A fitted model's guesses for possibly hypothetical materials (not simulated directly):

Formula  Symmetry  Case  Theory  Remark  Result
copper niobium oxide (Cu2Nb2O7)  #15  (111) slab  ML-r2SCAN  -  γ_surf 0.7 J m⁻²
PtSn2 on ZnS(001)  -  -  ML-r2SCAN  -  interfacial energy σ 0.9 J m⁻²
CuZn(110)/FeB-structured TiSi(001)  -  -  ML-r2SCAN+rVV10  this method failed a lab check  work of separation 2.7 J m⁻²
Ti6Ni9Ge3B2  P1  -  ML-r2SCAN  -  unscreened plasma frequency 1.5 eV
glassy Si–Al–Zr–O–N (15.6 at.% Si, 14.4 at.% Al, 8 at.% Zr, 48.3 at.% O and 13.6 at.% N)  -  -  ML-r2SCAN+rVV10  a learned potential made the glass  Young's modulus E 132 GPa
rubidium thorium sulfide (RbTh2S3)  #164  (01-14) slab  ML-r2SCAN  -  γ_surf 0.5 J m⁻²
lanthanum gold oxide (La3AuO)  #62  -  ML-r2SCAN  -  unscreened plasma frequency 2.0 eV
Si(110) with a W5Si3 overlayer, with interfacial Ga  -  -  ML-r2SCAN  -  interfacial energy σ 1.3 J m⁻²